Source of all values: a machine-learned model estimating the named method's output, not calculations or measurements. Some random noise has been added.

In surrogate HSE06, the binding energy (energy released when two neutral defects form a neutral pair) associated with an interstitial Ag atom next to the H_Si substitutional defect in SiGe is 2.9 eV.
The surrogate r2SCAN interface segregation energy (referenced to the dopant inside the semiconductor, negative if the best interface site attracts it) for N at an interstitial site at the buried interface of Ni3Ge-covered Ge(001) (remark: an idealized interface) is -1.62 eV.
Property: cluster binding energy (isolated neutral vacancy and dopants minus the neutral cluster); system: the N3ZnV cluster in germanium; surrogate HSE06 value: 6.0 eV.
We consider Bi at a site normally held by O and an extra vanadium atom between lattice sites in adjacent positions in the rutile TiO2 lattice (remark: all defects neutral), for which the surrogate HSE06 binding energy is 0.8 eV.
When Li at an interstitial site paired with a single C atom replacing O at nearest-neighbour distance in tetragonal SrTiO3 is treated with surrogate HSE06, the binding energy (drop in energy from two distant neutral defects to one neutral pair) is about 2.61 eV.
For the first-neighbour pair formed by a single Li atom replacing Ge and the Hf-on-Si substitution in SiGe (F-43m) (remark: all defects neutral), surrogate HSE06 gives the defect-defect binding energy as 2.56 eV.
For S at a site normally held by N adjacent to one Bi atom in place of a host Si atom in β-Si3N4 (remark: all defects neutral), the binding energy expected from surrogate HSE06 is about 3.6 eV.
System: substitutional Zn at the interface that Si(001) forms with Rh2Ge (Co2Si type) (remark: an idealized interface); functional: surrogate r2SCAN; segregation energy (minimum dopant energy over interface sites minus its energy within the semiconductor): about -2.3 eV.
